Machine-learning estimates for materials that may not exist:

When substitutional oxygen on the nitrogen site in LaMg2NbN4 (Pmn21) (at the chemical potential limit most favorable to the defect) is calculated with ML-r2SCAN with HSE06 band edges (remark: further charges may be stable), the formation energy with Fermi level in mid gap is 0.24 eV. When Dy on Pb's site in Pb2NbO2(SeO3)2Cl (P21) (in the growth that favours it most) is calculated with ML-r2SCAN with HSE06 band edges (remark: further charges may be stable), the formation energy with Fermi level in mid gap is 0.56 eV. We ran ML-r2SCAN with HSE06 band edges on substitutional nitrogen on the oxygen site in CaNb2O4 (Pbcm) (at the chemical potential limit most favorable to the defect) (remark: further charges may be stable) and found that its formation energy with Fermi level in mid gap is 0.11 eV. When a phosphorus vacancy defect in CsCrP2S7 (C2) (at the chemical potential limit most favorable to the defect) is calculated with ML-r2SCAN with HSE06 band edges (remark: further charges may be stable), the formation energy with Fermi level in mid gap is 1.80 eV. When Mg vacancy in MgAl2Te2Se2 (P1) (in the growth that favours it most) is calculated with ML-r2SCAN+rVV10 with HSE06 band edges (remark: further charges may be stable), the formation energy with Fermi level in mid gap is 1.05 eV. When N on S's site in AgHg2BS4 (Pmn21) is calculated with an ML model of the study of a defect (r2SCAN, against HSE06's band edges) (remark: further charges may be stable), the defect's formation energy in mid-gap, under the growth that favours it is 3.43 eV. We ran ML-r2SCAN+rVV10 with HSE06 band edges on a bismuth vacancy defect in HfZr2Ni4Bi4 (C2) (at the chemical potential limit most favorable to the defect) (remark: further charges may be stable) and found that its formation energy with Fermi level in mid gap is 4.16 eV. When Hf vacancy in Hf2Pd2AlSb (I-42d) (in the growth that favours it most) is calculated with ML-r2SCAN with HSE06 band edges (remark: further charges may be stable), the formation energy with Fermi level in mid gap is 3.43 eV.